Estimated by a model fitted to DFT

* HfZrO4 (space group Pc), Y on Zr's site next to interstitial O, an ordered alloy: surrogate HSE06 binding energy when E_F lies at mid-gap 0.11 eV
* zinc-blende InP (space group F-43m), P monovacancy and Y on the In sublattice on neighbouring sites: ML-predicted HSE06 binding energy (positive if they attract) (between neutral defects) 0.43 eV
* monoclinic Ga2O3, interstitial Cu next to interstitial O: ML-predicted HSE06 binding energy (positive if they attract) (Cu_i(+1) + O_i(0) → Cu_i–O_i(+1)) 0.36 eV
* monoclinic HfO2 (space group P21/c), nearest-neighbor pair of substitutional In on the Hf sublattice and a Be_Hf substitution: ML-predicted HSE06 binding energy (positive if they attract) (Fermi level at the conduction band's bottom) -0.15 eV
* quartz (SiO2) (space group P3221), single Be interstitial in the first coordination shell of the Fe_Si substitutional defect: surrogate HSE06 binding energy (positive if they attract) (Fe_Si(-1) + Be_i(0) → Fe_Si–Be_i(-1)) 0.51 eV
* zinc-blende BAs, Ti(B) diffusing via V(B) in charge state -4: surrogate r2SCAN hopping barrier for long-range diffusion 3.68 eV
* wurtzite AlN (space group P63mc), Hf-on-Al substitution in the first coordination shell of the Mn_i defect: ML-predicted HSE06 energy lowering upon pairing, Hf_Al(+1) + Mn_i(+1) → Hf_Al–Mn_i(+2) -0.21 eV
* rhombohedral LaAlO3 (space group R-3c), Ge substituting for Al with the V_Al defect as its nearest neighbour: ML-predicted HSE06 (remark: shallow levels aren't counted) transition level above valence band (+1/-2) 0.99 eV
* In0.5Ga0.5As, with In and Ga in alternate (001) planes (the real alloy is mostly random), single Y atom replacing In adjacent to substitutional Al on the In site: ML-estimated HSE06 energy lowering upon pairing, Al_In(0) + Y_In(0) → Al_In–Y_In(0) -0.02 eV
* β-Si3N4, Br on N's site next to Mg on Si's site: ML-HSE06 binding energy of the complex formed via Br_N(0) + Mg_Si(-2) → Br_N–Mg_Si(-2) 0.77 eV
* 4H-SiC, beryllium on the silicon site paired with nickel substituting for silicon: ML-HSE06 (remark: shallow levels aren't counted) ε(+1/0) − E_V 0.08 eV
* diamond (C), Re on the C site next to a Cu atom at an interstitial site: ML-HSE06 (remark: shallow levels aren't counted) position of the +2/+1 level above the VBM 1.92 eV
* bixbyite Y2O3, Sc on Y's site next to Ti on Y's site: surrogate HSE06 reaction energy gain for Sc_Y(0) + Ti_Y(0) → Sc_Y–Ti_Y(0) 0.13 eV
* cuprite Cu2O, complex of Ni on the Cu site and an extra, interstitial Na atom: ML-predicted HSE06 binding energy of the +1 complex 0.06 eV
* TiO2 (space group I41/amd), +1 state of interstitial F atoms, anatase: estimated HSE06 long-range migration barrier 1.97 eV
* YOF, +4 state of the interstitial Sn atom, rhombohedral: ML-HSE06 rate-limiting migration barrier 2.22 eV